Estimates, from a fitted model

Columns: ML-estimated bandgap [electron-volts]; ML-estimated formation enthalpy [eV per atom]; ML-estimated modulus of compression [GPa]; ML-estimated atomic volume [Å³]; ML-estimated modulus of rigidity [GPa]
Ge3As3Ir 0.83, -0.34, 112, 19.2, 64
Zn5.9Cu0.1S5Cl2 2.82, -1.08, 47.9, 21, 22.5
CaI2·H2O 4.93, -1.47, 17.4, 23, 9.9
Na2Ge2Se4.75Te0.25 [Pna2_1] 2.21, -0.68, 20.3, 27, 9.6
Sm3.6Er0.4Se3O4 1.79, -3.03, 89, 19.0, 38.1
Cd7PbO12 2.20, -1.05, 136, 13.1, 39.1
YSb1.94Mn0.06ClO4 [P4/mmm] 2.21, -2.28, 73, 15.9, 37.9
Sb4Na2SO10 3.51, -1.65, 32.0, 15.8, 16.9
CsGd9(Zn2Se9)2 2.08, -1.77, 48.0, 27, 23.4
HgMgSe2 1.46, -0.82, 48.7, 27, 15.2
KInGa6Se11 2.41, -0.84, 32.9, 26, 17.3
Ba2Er2Se5 2.27, -2.21, 48.9, 30, 26.1
IrSeO 0.87, -0.61, 174, 14.7, 63
Zn2Si 0.90, -0.06, 77, 17.4, 51
MgTi2S5 0.86, -1.50, 68, 19.2, 32.1
Cu0.8536Ag0.0264Ga0.815Ge0.17S2 2.20, -0.68, 85, 19.0, 34.2